Estimates, from a fitted model

# ML-estimated effective electron mass [m₀]; ML-estimated highest Γ-point phonon frequency [cm⁻¹]
Se0.2Mg1.8Si is 0.34 343
Pb0.64Sn0.36Se is 0.052 48.5
Na0.98Li0.02P is 0.52 455
Rb2As4Pd3Se10 is 0.61 289
S0.99Se0.01 is 1.1 491
Eu0.116Cd1.334In1.1Sn0.45O4 is 0.21 656
YbGeTa0.85Nb0.15O6 is 26 907
Sr2Ca2Sb2O is 0.23 316
Sc2Te3As3Ir3Se12 is 0.52 283
KMg4As3 is 0.42 303
InGaCoO4 (R-3m, no. 166) is 0.29 683
TlP is 0.047 297
Pr1.7Ce0.3O3 is 6.1 531
Zn2Si is 0.29 263
KDyO2 is 0.66 469
BaPr2Se4 is 0.49 202
Mn2InGaO5 (P63/mmc, no. 194) is 0.31 651
GeH6Na2O6 (R-3) is 0.52 2902
Cd0.575Ni0.575In1.7Sn0.15O4 is 0.24 667
In0.27Ga0.73As is 0.045 262
Cd1.15In1.7Sn0.138C0.012O4 is 0.22 684
MgGaHO3 is 0.38 1845
CdSb2 (I4122, no. 98) is 0.16 184
LiS is 0.63 518
Cd1.45In1.1Sn0.405Zr0.045O4 is 0.21 656
Cs3B2Br9 is 0.9 687
CdBr is 0.31 184
EuGe2N2O2 is 0.39 906
NaBeP is 0.58 618
YSe3 is 0.47 249
InAs0.0475P0.9025 is 0.074 324
Gd4Ti(SO)4 is 0.79 584